Machine-learning estimates, not calculations

estimated r2SCAN+rVV10 predicts that MgS(100) [Fm-3m] with a LaAlO3(11-20) [R-3c] overlayer has a work of interfacial separation of 0.9 J/m2. estimated r2SCAN+rVV10 gives Ni3N(10-11) [P6322] with a Ti3Al(10-10) [P63/mmc] overlayer a work of interfacial separation of 5.1 J/m2. estimated r2SCAN+rVV10 gives P42/mnm ZnF2(100) on C2/c YNbO4(22-1) a work of interfacial separation of 1.3 J/m2. estimated r2SCAN+rVV10 gives W(110) deposited on Mo-ended Mo3Si(110) (remark: this method has passed no lab check, and failed one on pairs that react) a work of separation (WoS) of 5.2 J/m2. estimated r2SCAN+rVV10 predicts that F-43m BAs(110) on Fm-3m KI(100) has a work of interfacial separation of 0.3 J/m2. estimated r2SCAN+rVV10 predicts that Mo(110) on Sb2O3(100) (valentinite structure) (remark: this method failed a lab check: a work of adhesion's change between two substrates) has a work of separation (WoS) of 0.9 J/m2. estimated r2SCAN+rVV10 predicts that AlP(110) [F-43m] with a BiTaO4(010) [Pnna] overlayer has a work of interfacial separation of 1 J/m2. estimated r2SCAN+rVV10 gives KErS2(10-14) [R-3m] with a PdTe(10-10) [P63/mmc] overlayer (remark: this method failed a lab check: work of separation) a work of interfacial separation of 0.4 J/m2. estimated r2SCAN+rVV10 predicts that Y(0001) deposited on NiGe(011) (remark: this method has passed no lab check, and failed one on pairs that react) has a work of separation (WoS) of 3.3 J/m2. estimated r2SCAN+rVV10 predicts that P63/mmc Ti3Al(20-21) on P63/mmc PdTe(10-10) has a work of interfacial separation of 2.8 J/m2. estimated r2SCAN+rVV10 predicts that BaMoO4(001) [I41/a] with a ZrTe3(001) [P21/m] overlayer (remark: this method failed a lab check: work of separation) has a work of interfacial separation of 0.3 J/m2. estimated r2SCAN+rVV10 predicts that P4/mmm FePt(101) on Pnma Fe3C(110) has a work of interfacial separation of 4.3 J/m2. estimated r2SCAN+rVV10 gives Zn2SnO4(001) [Imma] [spinel (100)] with a PbSe(110) [Fm-3m] overlayer a work of interfacial separation of 1.2 J/m2. estimated r2SCAN+rVV10 gives Pm-3m LaSn3(100) on Pm-3m NbIr3(111) a work of interfacial separation of 3.1 J/m2. estimated r2SCAN+rVV10 predicts that R-3m Sr2NI(10-14) on R-3m CuCrO2(1-102) has a work of interfacial separation of 0.9 J/m2. estimated r2SCAN+rVV10 predicts that PbClF(001) [P4/nmm] with a MoP(0001) [P-6m2] overlayer (remark: this method failed a lab check: work of separation) has a work of interfacial separation of 1.3 J/m2. estimated r2SCAN+rVV10 predicts that CaF2(111) [Fm-3m] with a ZnS(0001)A [P63mc] overlayer has a work of interfacial separation of 0.3 J/m2. estimated r2SCAN+rVV10 predicts that Fm-3m ScN(100) on R-3m CuInO2(01-12) has a work of interfacial separation of 1.9 J/m2. estimated r2SCAN+rVV10 gives InTe(100) [Fm-3m] with a Mo3Te4(10-11) [R-3] overlayer a work of interfacial separation of 0.5 J/m2. estimated r2SCAN+rVV10 predicts that CaZnF4(112) [I41/a] with a Si(111) [Fd-3m] overlayer has a work of interfacial separation of 1.8 J/m2. estimated r2SCAN+rVV10 gives Y(0001) deposited on LaPO4(001) (remark: this method failed a lab check: a work of adhesion's change between two substrates) a work of separation (WoS) of 1.4 J/m2. estimated r2SCAN+rVV10 predicts that CuPd(110) deposited on ScPO4(100) (remark: this method failed a lab check: a work of adhesion's change between two substrates) has a work of separation (WoS) of 0.8 J/m2. estimated r2SCAN+rVV10 gives Rh(111) deposited on MoSi2(110) (remark: this method has passed no lab check, and failed one on pairs that react) a work of separation (WoS) of 4.8 J/m2. estimated r2SCAN+rVV10 gives Fm-3m Ar(100) on F-43m GaAs(100) a work of interfacial separation of 0.1 J/m2. estimated r2SCAN+rVV10 predicts that I4/mcm Ta5Si3(110) on R-3m PtTe(0001) has a work of interfacial separation of 2.2 J/m2. estimated r2SCAN+rVV10 predicts that Mg(0001) [P63/mmc] with a Ti5Si4(100) [P41212] overlayer has a work of interfacial separation of 1.9 J/m2. estimated r2SCAN+rVV10 gives Ba2BiSbO6(01-12) [R-3] with a LaSe(100) [Fm-3m] overlayer (remark: this method failed a lab check: work of separation) a work of interfacial separation of 1.1 J/m2. estimated r2SCAN+rVV10 gives Mo3Si(110) [Pm-3n] with an YGe(010) [Cmcm] overlayer a work of interfacial separation of 3.3 J/m2. estimated r2SCAN+rVV10 predicts that Rb2PtS2(011) [Immm] with a BaHI(001) [P4/nmm] overlayer has a work of interfacial separation of 0.2 J/m2. estimated r2SCAN+rVV10 predicts that R-3m PtCoO2(0001) on Pm-3m ZrRu(111) has a work of interfacial separation of 5.6 J/m2. estimated r2SCAN+rVV10 predicts that SiO2(100) [P41212] with a TaSi2(10-10) [P6422] overlayer (remark: this method failed a lab check: work of separation) has a work of interfacial separation of 3 J/m2. estimated r2SCAN+rVV10 predicts that SiGe(110) [F-43m] with a ScPd3(100) [Pm-3m] overlayer (remark: this method failed a lab check: work of separation) has a work of interfacial separation of 3.4 J/m2.